Approximate values from a learned model for possibly hypothetical materials

With ML-r2SCAN+rVV10 with HSE06 band edges, we obtain for Sb(01-12)/monolayer ZrSe2 (remark: this method failed a lab check) an n-type barrier height of 0.23 eV.

With ML-r2SCAN+rVV10 with HSE06 band edges, we obtain for monolayer PdS2 on NbN(100) (remark: this method failed a lab check) an n-type barrier height of 0.80 eV.

Calculations on VTe2/monolayer HfSe2 with ML-r2SCAN+rVV10 with HSE06 band edges (remark: this method failed a lab check) yield an n-type barrier height of 0.27 eV.

Calculations on Pb(110)/monolayer ZrSe3 with ML-r2SCAN+rVV10 with HSE06 band edges (remark: this method failed a lab check) yield an n-type barrier height of 0.38 eV.

Calculations on CuZn(110)/monolayer PtSe2 with ML-r2SCAN+rVV10 with HSE06 band edges (remark: this method failed a lab check) yield an n-type barrier height of 0.89 eV.

With ML-r2SCAN+rVV10 with HSE06 band edges, we obtain for VSe2/monolayer MoSSe (S side down) (remark: this method failed a lab check) an n-type barrier height of 0.77 eV.

Calculations on HfSiS/monolayer WSe2 with ML-r2SCAN+rVV10 with HSE06 band edges (remark: this method failed a lab check) yield an n-type barrier height of 1.27 eV.

Calculations on Al(110)/monolayer GaS with ML-r2SCAN+rVV10 with HSE06 band edges (remark: this method failed a lab check) yield an n-type barrier height of 0.48 eV.

Calculations on TaC(100)/monolayer GaTe with ML-r2SCAN+rVV10 with HSE06 band edges (remark: this method failed a lab check) yield an n-type barrier height of 0.29 eV.

With ML-r2SCAN+rVV10 with HSE06 band edges, we obtain for Re(0001)/monolayer MoS2 (remark: this method failed a lab check) an n-type barrier height of 0.60 eV.

With ML-r2SCAN+rVV10 with HSE06 band edges, we obtain for monolayer ZrS3 on Cu(110) (remark: this method failed a lab check) an n-type barrier height of 0.22 eV.

With ML-r2SCAN+rVV10 with HSE06 band edges, we obtain for Pd(100)/monolayer α-In2Se3 (octahedral In down) (remark: this method failed a lab check) an n-type barrier height of -0.15 eV.

With ML-r2SCAN+rVV10 with HSE06 band edges, we obtain for Pd(111)/monolayer SnSe2 (remark: this method failed a lab check) an n-type barrier height of 0.15 eV.

Calculations on Mo(100)/monolayer MoSi2N4 with ML-r2SCAN+rVV10 with HSE06 band edges (remark: this method failed a lab check) yield an n-type barrier height of -0.05 eV.

Calculations on Al(111)/monolayer HfS2 with ML-r2SCAN+rVV10 with HSE06 band edges (remark: this method failed a lab check) yield an n-type barrier height of 0.28 eV.

With ML-r2SCAN+rVV10 with HSE06 band edges, we obtain for MoSi2(110)/monolayer ZrNCl (remark: this method failed a lab check) an n-type barrier height of 0.11 eV.

With ML-r2SCAN+rVV10 with HSE06 band edges, we obtain for monolayer MoS2 on TaS2 (remark: this method failed a lab check) an n-type barrier height of 1.71 eV.

With ML-r2SCAN+rVV10 with HSE06 band edges, we obtain for PdTe2/monolayer GaSe (remark: this method failed a lab check) an n-type barrier height of 1.32 eV.

Calculations on monolayer BiOCl on In(101) with ML-r2SCAN+rVV10 with HSE06 band edges (remark: this method failed a lab check) yield an n-type barrier height of -0.31 eV.

With ML-r2SCAN+rVV10 with HSE06 band edges, we obtain for Ta2Se/monolayer MoSSe (Se side down) (remark: this method failed a lab check) an n-type barrier height of 0.41 eV.

Calculations on CuZn(110)/monolayer PtTe2 with ML-r2SCAN+rVV10 with HSE06 band edges (remark: this method failed a lab check) yield an n-type barrier height of 0.75 eV.

Calculations on monolayer Bi2Te3 on CoSi2(110) with ML-r2SCAN+rVV10 with HSE06 band edges (remark: this method failed a lab check) yield an n-type barrier height of -0.61 eV.

Calculations on monolayer MoSSe (Se side down) on MoSi2(110) with ML-r2SCAN+rVV10 with HSE06 band edges (remark: this method failed a lab check) yield an n-type barrier height of 0.65 eV.

With ML-r2SCAN+rVV10 with HSE06 band edges, we obtain for Rh(100)/monolayer SnSe2 (remark: this method failed a lab check) an n-type barrier height of 0.26 eV.

With ML-r2SCAN+rVV10 with HSE06 band edges, we obtain for PtTe/monolayer GeSe (remark: this method failed a lab check) an n-type barrier height of 1.42 eV.

With ML-r2SCAN+rVV10 with HSE06 band edges, we obtain for Ga(010)/monolayer arsenene (remark: this method failed a lab check) an n-type barrier height of 0.72 eV.

With ML-r2SCAN+rVV10 with HSE06 band edges, we obtain for TiC(100)/monolayer HfSe2 (remark: this method failed a lab check) an n-type barrier height of 0.24 eV.

Calculations on Co(0001)/monolayer PtSe2 with ML-r2SCAN+rVV10 with HSE06 band edges (remark: this method failed a lab check) yield an n-type barrier height of 1.05 eV.

Calculations on ZrC(100)/monolayer WSSe (Se side down) with ML-r2SCAN+rVV10 with HSE06 band edges (remark: this method failed a lab check) yield an n-type barrier height of 0.66 eV.

With ML-r2SCAN+rVV10 with HSE06 band edges, we obtain for Rh(111)/monolayer SnS2 (remark: this method failed a lab check) an n-type barrier height of 0.43 eV.

Calculations on V(110)/monolayer α-In2Se3 (octahedral In down) with ML-r2SCAN+rVV10 with HSE06 band edges (remark: this method failed a lab check) yield an n-type barrier height of 0.38 eV.

Calculations on monolayer InSe on Fe(100) with ML-r2SCAN+rVV10 with HSE06 band edges (remark: this method failed a lab check) yield an n-type barrier height of 0.86 eV.